Machine-learning estimates, not calculations

Zr2InN (0001) with a ZrTe (10-10) overlayer | ML-estimated r²SCAN+rVV10 | W_sep: 2.1 J/m²